Learned estimates of DFT results for materials that may not exist (not first-principles results):

* a-Si0.76Ta0.2Y0.04O1.06N0.68: an ML model of a learned potential density 3.95 g/cm³
* Ga (010)/1L-arsenene junction: ML-r²SCAN+rVV10 with HSE06 band edges (remark: this method failed a lab check) electron barrier 0.72 eV
* amorphous In64Ga36 oxide: ML-r²SCAN+rVV10 (remark: a learned potential made the glass) density 6.36 g/cm³
* Ga0.75Al0.25Sb/InAs heterojunction, coherently strained to (110)-oriented Al0.125Ga0.875Sb: ML-HSE06+SOC (remark: this method failed a lab check) hole barrier from the first layer into the second 0.51 eV
* SnAlRhHf(100) surface (F-43m): ML-r²SCAN work function 4.08 eV
* amorphous Sb39S61: ML-r²SCAN+rVV10 (remark: a learned potential made the glass) formation energy -0.20 eV/atom
* NiS3 (2L): ML-r²SCAN+rVV10 (remark: this method failed a lab check) work of separation 0.402 J/m²
* ZrSrTeO6(11-22) surface (P312), from the bulk band edges: ML-r²SCAN ionization potential 7.36 eV
* TaSmNaKO5 (P4/nmm), absolute temperature 300 K: ML-r²SCAN isotopically pure lattice thermal conductivity 2.74 W/(m K)
* HfSiO4–largely disordered AuLa interface, with 4.5 O/nm² at the interface: ML-r²SCAN (remark: a learned potential made the glass) unrelaxed work of separation 2.52 J/m²
* NdKS2 (R-3m), F substitutional on S, growth conditions giving the lowest defect formation energy: ML-r²SCAN+rVV10 with HSE06 band edges (remark: further charges may be stable) formation energy with Fermi level in mid gap -0.36 eV
* V4TlTe6S2(021) surface (Cm): ML-r²SCAN adsorption energy of OH by r2SCAN -0.05 eV